triclinic C10H10F2S2 in P-1 by ML-r2SCAN+rVV10 → electron effective mass 3.4 m_e
orthorhombic CuMgNO2 in Cmc21 by ML-r²SCAN → electron effective mass 1.32 m_e